Within ML-r²SCAN+rVV10, a-Ba₀.₅Si₀.₂₉Pb₀.₂₁O₁.₂₉ (remark: a learned potential made the glass) is found to have a formation energy of -2.83 eV/atom.